A fitted model's guesses for materials that may not exist (not calculations):

Os(10-10)–single-layer PtS2 interface; ML-r²SCAN+rVV10; unrelaxed W_sep 2.99 J m⁻²
monolayer GaSe on Ga(010); ML-r²SCAN+rVV10; unrelaxed W_sep 0.27 J m⁻²
NiAl(110)–single-layer BiOCl interface; ML-r²SCAN+rVV10; unrelaxed W_sep 0.25 J m⁻²
PdBi2–single-layer WSi2N4 interface; ML-r²SCAN+rVV10; unrelaxed W_sep 0.31 J m⁻²
HfTe2–single-layer MoSi2N4 interface; ML-r²SCAN+rVV10; unrelaxed W_sep 0.27 J m⁻²
Cu(100)–single-layer InSe interface; ML-r²SCAN+rVV10; unrelaxed W_sep 0.85 J m⁻²
Au(100)–single-layer PbI2 interface; ML-r²SCAN+rVV10; unrelaxed W_sep 0.44 J m⁻²
PdBi2–single-layer α-In2Se3 (octahedral In down) interface; ML-r²SCAN+rVV10; unrelaxed W_sep 0.49 J m⁻²
Ti2CCl2–single-layer Sb2Te3 interface; ML-r²SCAN+rVV10; unrelaxed W_sep 0.22 J m⁻²
NiAl(110)–single-layer PtTe2 interface; ML-r²SCAN+rVV10; unrelaxed W_sep 1.08 J m⁻²
Ir(111)–single-layer GaS interface; ML-r²SCAN+rVV10; unrelaxed W_sep 0.90 J m⁻²
Cd(0001)–single-layer PbI2 interface; ML-r²SCAN+rVV10; unrelaxed W_sep 0.26 J m⁻²
IrO2(110)–single-layer antimonene interface; ML-r²SCAN+rVV10; unrelaxed W_sep 2.43 J m⁻²
Pb(110)–single-layer PbI2 interface; ML-r²SCAN+rVV10; unrelaxed W_sep 0.24 J m⁻²
Y(10-10)–single-layer BiOBr interface; ML-r²SCAN+rVV10; unrelaxed W_sep 2.04 J m⁻²
monolayer WSi2N4 on TaC(100); ML-r²SCAN+rVV10; unrelaxed W_sep 0.44 J m⁻²
monolayer α-In2Se3 (tetrahedral In down) on VS2; ML-r²SCAN+rVV10; unrelaxed W_sep 0.25 J m⁻²
monolayer BiOBr on CoSi2(110); ML-r²SCAN+rVV10; unrelaxed W_sep 0.29 J m⁻²
monolayer BiOI on NiSi2(110); ML-r²SCAN+rVV10; unrelaxed W_sep 0.29 J m⁻²
Hf(10-10)–single-layer MoSSe (S side down) interface; ML-r²SCAN+rVV10; unrelaxed W_sep 4.08 J m⁻²
Sn(101)–single-layer BiOI interface; ML-r²SCAN+rVV10; unrelaxed W_sep 0.27 J m⁻²
Re(10-10)–single-layer HfSe2 interface; ML-r²SCAN+rVV10; unrelaxed W_sep 1.58 J m⁻²
PtTe–single-layer PtSe2 interface; ML-r²SCAN+rVV10; unrelaxed W_sep 0.35 J m⁻²
monolayer PtS2 on AuIn2(111); ML-r²SCAN+rVV10; unrelaxed W_sep 0.61 J m⁻²